La6Fe3Si16Pd9Pt2 [P3m1] by ML-DFT (r2SCAN) => elastic shear modulus 58 GPa
orthorhombic NiAu2SnS4 [C2221, #20] by ML-DFT (r2SCAN) => elastic shear modulus 16.5 GPa